Estimates for ideal, clean interfaces

C2/m Nb2Se(001) on Pm-3n V3Sn(100) was studied in ML-predicted r2SCAN+rVV10, where its work of separation equals 1.9 J/m².

Within ML-predicted r2SCAN+rVV10, orthorhombic V3B4(001)/orthorhombic BaZnOS(010) (remark: this method failed a lab check: work of separation) is found to have a work of separation of 1.3 J/m².

body-centered cubic W(110)/triclinic In4Sn3O12(001) was studied in ML-predicted r2SCAN+rVV10 (remark: this method failed a lab check: work of separation), where its work of separation equals 3 J/m².

Within ML-predicted r2SCAN+rVV10, face-centered cubic Pt(100)/tetragonal K2PtCl4(001) (remark: this method failed a lab check: work of separation) is found to have a work of separation of 0.3 J/m².

pyrite CuS2(100)/A15 Nb3Au(100) was studied in ML-predicted r2SCAN+rVV10, where its work of separation equals 3.9 J/m².

Within ML-predicted r2SCAN+rVV10, tetragonal TiSb2(112)/tetragonal ZrS(001) is found to have a work of separation of 0.6 J/m².

Within ML-predicted r2SCAN+rVV10, F-43m InAs(110) on R3m CsGeI3(11-20) is found to have a work of separation of 0.3 J/m².

Within ML-predicted r2SCAN+rVV10, hexagonal Hf(10-10)/orthorhombic Ca2Sn(001) (remark: this method failed a lab check: work of separation) is found to have a work of separation of 1.8 J/m².

Within ML-predicted r2SCAN+rVV10, hexagonal Be(10-11)/rhombohedral AgScO2(01-12) (remark: this method failed a lab check: work of separation) is found to have a work of separation of 2 J/m².

α-Ge3N4(10-10)/cubic MgAl2O4(110) was studied in ML-predicted r2SCAN+rVV10, where its work of separation equals 2.4 J/m².

Zn(0001) on PtCoO2(11−20) (delafossite structure) was studied in ML-predicted r2SCAN+rVV10 (remark: this method has passed no lab check, and failed one on pairs that react), where its work of separation equals 2.2 J/m².

cubic LaS(100)/tetragonal Ca4Sb2O(001) was studied in ML-predicted r2SCAN+rVV10 (remark: this method failed a lab check: work of separation), where its work of separation equals 0.6 J/m².